Machine-learning estimates, not calculations

We ran ML-estimated HSE06 on Ga on Zr's site next to interstitial C in monoclinic ZrO2 in P21/c and found that its pair binding energy for neutral defects (isolated defects minus complex) is 3.67 eV. When Ca on Al's site next to a vacancy of O in θ-Al2O3 in C2/m is calculated with ML-predicted HSE06, the pair binding energy for neutral defects (isolated defects minus complex) is 3.7 eV. We ran surrogate HSE06 on the vacancy-Cr pair (V(O)–Cr(i)) in B4 OZn and found that its pair binding energy for V(O)^{0} + Cr(i)^{0} → (V(O)-Cr(i))^{0} (isolated defects minus complex) is 0.78 eV. When the vacancy-O pair (V(Hf)–O(i)) in m-HfO2 is calculated with ML-predicted HSE06, the pair binding energy for V(Hf)^{2-} + O(i)^{0} → (V(Hf)-O(i))^{2-} (isolated defects minus complex) is 2.07 eV. When the Mg-Zr pair (MgC–ZrC) in 4H-CSi is calculated with ML-predicted HSE06, the pair binding energy for neutral defects (isolated defects minus complex) is 1.75 eV. We ran estimated HSE06 on the C-Ta pair (CP–TaIn) in zinc-blende InP in F-43m and found that its pair binding energy for C(P)^{1-} + Ta(In)^{1+} → (C(P)-Ta(In))^{0} (isolated defects minus complex) is 0.47 eV. We ran surrogate r2SCAN on diffusion of interstitial Y in α-quartz O2Si (q = +3) and found that its migration barrier is 0.56 eV. We ran estimated r2SCAN on diffusion of the Ge(N)-V(N) complex in WC-type NTa and found that its migration barrier is 5.15 eV. We ran estimated HSE06 on the F-Ni pair (F(Si)–Ni(i)) in zinc-blende Si0.5Ge0.5 (ordered alloy) and found that its pair binding energy for F(Si)^{1+} + Ni(i)^{0} → (F(Si)-Ni(i))^{1+} (isolated defects minus complex) is 0.74 eV. When diffusion of interstitial Al in rhombohedral LiO3Ta (q = +1) is calculated with ML-predicted HSE06, the migration barrier is 1.31 eV. When the Y-H pair (Y(C)–H(i)) in C in Fd-3m is calculated with ML-estimated HSE06, the pair binding energy for Fermi energy at the conduction band edge (isolated defects minus complex) is -0.54 eV. We ran ML-HSE06 on the Mo-Sr pair (MoGa–SrGa) in zinc-blende AsGa and found that its pair binding energy for Mo(Ga)^{1+} + Sr(Ga)^{1-} → (Mo(Ga)-Sr(Ga))^{0} (isolated defects minus complex) is 0.44 eV. When Se on N's site next to interstitial Li in wurtzite AlN in P63mc is calculated with estimated HSE06 (remark: shallow levels aren't counted), the transition level ε(1+/0) measured from the VBM is 4.65 eV. We ran ML-estimated HSE06 on the Fe-H pair (Fe(i)–H(i)) in wurtzite GaN in P6_3mc and found that its pair binding energy for Fe(i)^{1+} + H(i)^{1-} → (Fe(i)-H(i))^{0} (isolated defects minus complex) is 1.4 eV. When Al on Ti's site next to Mo on Ti's site in rutile TiO2 in P42/mnm is calculated with ML-HSE06 (remark: shallow levels aren't counted), the transition level ε(1+/0) measured from the VBM is 2.36 eV. We ran ML-predicted r2SCAN on Pd migration by the interstitial mechanism in In2O3 in Ia-3 (bixbyite, charge +1) and found that its migration barrier is 0.79 eV. When Ag on Si's site next to Pd on Si's site in diamond cubic Si in Fd-3m is calculated with ML-HSE06, the pair binding energy for Ag(Si)^{0} + Pd(Si)^{0} → (Ag(Si)-Pd(Si))^{0} (isolated defects minus complex) is 1.58 eV. When interstitial Cr next to interstitial Fe in cubic BAs in F-43m is calculated with ML-estimated HSE06, the pair binding energy for neutral defects (isolated defects minus complex) is 0.71 eV. We ran estimated r2SCAN on diffusion of interstitial B in rutile GeO2 (q = +3) and found that its migration barrier is 0.95 eV. When Mo on Ga's site next to N on O's site in β-Ga2O3 in C2/m is calculated with estimated HSE06 (remark: shallow levels aren't counted), the transition level ε(4+/2+) measured down from the CBM is 3.68 eV. We ran ML-estimated HSE06 on the La-vacancy pair (LaSi–VN) in sinoite (N2OSi2) (remark: shallow levels aren't counted) and found that its transition level ε(2+/0) measured from the VBM is 1.32 eV. We ran surrogate r2SCAN on diffusion of the W(Y)-V(Y) complex in rhombohedral FOY (q = 0) and found that its migration barrier is 3.55 eV. We ran ML-HSE06 on diffusion of interstitial Ta in β-N4Si3 (q = +3) and found that its migration barrier is 0.99 eV.